Estimates only: a machine-learned model predicted what each named method would give, and no value below is a calculation or measurement. Some random noise has been added.

In the ML-predicted HSE06 description of a vacancy whose nearest neighbours include one Mg in elemental silicon (Si) after capturing one S atom in an interstitial position (remark: all defects neutral), the interstitial-to-cluster binding energy is 4.6 eV.
Note that the ML-predicted HSE06 total neutral-cluster binding energy for a vacancy decorated with one Sn and three In on adjacent substitutional sites in diamond-cubic germanium (#227) is 3.9 eV.
The ML-predicted HSE06 number for the binding energy Eb for neutral defects (positive if bound) of a substitutional cadmium impurity neighboring interstitial nickel (Cd_Si–Ni_i) in Si is about 1.6 eV.
For a complex of Fe at a substitutional site and F at a substitutional site (Fe_Ge–F_Ge) in Ge, we find the ML-predicted HSE06 pair binding energy for neutral pair from neutral constituents (energy cost of separating the pair) to be about 1.62 eV.
Within ML-predicted HSE06, the incremental interstitial binding energy for Ge containing a single B interstitial attached to a cluster of two Ga substituted next to a vacancy (remark: all defects neutral) comes to about 5.4 eV.
At the ML-predicted HSE06 level, the pairing energy (positive means attraction) for neutral defects for Zn on Ge's site next to interstitial Na in zinc-blende SiGe (F-43m, an ordered alloy) is 1.8 eV.
With exchange and correlation described by ML-predicted HSE06, the binding energy (positive if they attract) (between neutral defects) for Pd on Ge's site next to interstitial Mo in diamond-cubic Ge (Fd-3m) is 1.8 eV.
What does ML-predicted HSE06 give for the trapping energy (energy released when the neutral cluster binds one more neutral interstitial) of interstitial Cu attached to a complex of one vacancy and three C on adjoining lattice sites in diamond cubic Si (Fd-3m)? 3.5 eV.
At the ML-predicted HSE06 level, the trap binding energy (last interstitial only, all species neutral, positive if trapped) for one Ni atom in an interstitial position held at a complex of one vacancy and two Te on adjoining lattice sites in α-Ge is about 2.2 eV.
At the ML-predicted HSE06 level, the binding energy of the complex for neutral defects (positive = bound) for a complex of a molybdenum interstitial defect and a substitutional sodium dopant in diamond-cubic germanium is 2.0 eV.
